Surrogate-model predictions

cubic PdCu3(111)/trigonal Sb2Te(0001) interface by ML-r2SCAN+rVV10 => ideal work of separation (W_sep) 1.5 J m-2